Estimated by a model fitted to DFT

## CuZn(110)–Si-terminated Ti₃SiC₂(0001) (312 MAX structure) interface
ML-predicted r2SCAN+rVV10 results
remark: this method has passed no lab check, and failed one on pairs that react
work of separation: 2.69 J/m²

## orthorhombic BaCeO₃(010)/tetragonal SnO₂(100)
ML-predicted r2SCAN+rVV10 results
work of separation: 1.17 J/m²

## tetragonal TiAl₃(112)/orthorhombic Ta₃N₅(001)
ML-predicted r2SCAN+rVV10 results
remark: this method failed a lab check: work of separation
work of separation: 2.13 J/m²

## L12 VRh₃(100)/β-NaN₃(112̄0)
ML-predicted r2SCAN+rVV10 results
remark: this method failed a lab check: work of separation
work of separation: 1.16 J/m²

## hexagonal Mg(0001)/antifluorite K₂Te(110)
ML-predicted r2SCAN+rVV10 results
remark: this method failed a lab check: work of separation
work of separation: 0.42 J/m²

## A15 Nb₃Te(111)/fcc Ni(111)
ML-predicted r2SCAN+rVV10 results
work of separation: 3.69 J/m²

## AgMg(110) on Mg-ended KMgF3(001) (cubic perovskite structure)
ML-predicted r2SCAN+rVV10 results
remark: this method failed a lab check: a work of adhesion's change between two substrates
work of separation: 0.59 J/m²

## Pm-3m TbHg(111) on Im-3m Cs(111)
ML-predicted r2SCAN+rVV10 results
work of separation: 0.75 J/m²

## C2/m TaSb2(20-1) on Fm-3m CsF(100)
ML-predicted r2SCAN+rVV10 results
remark: this method failed a lab check: work of separation
work of separation: 0.29 J/m²

## tetragonal CuInSe₂(110)/cubic CsPbBr₃(110)
ML-predicted r2SCAN+rVV10 results
work of separation: 0.34 J/m²

## fcc Co(110)/Ruddlesden-Popper Ba₂ZrS₄(001)
ML-predicted r2SCAN+rVV10 results
remark: this method failed a lab check: work of separation
work of separation: 1.26 J/m²

## trigonal Co₂AlSi₂(0001)/M'-GdTaO₄(010)
ML-predicted r2SCAN+rVV10 results
remark: this method failed a lab check: work of separation
work of separation: 0.99 J/m²